## AlBiO₇Y₂ [P1̄]
ML-HSE06 results
estimated electronic band gap: 3.17 eV

## AuO₃Y [Pbcm]
an ML model of an optimally tuned hybrid with spin-orbit coupling results
estimated electronic band gap: 3.95 eV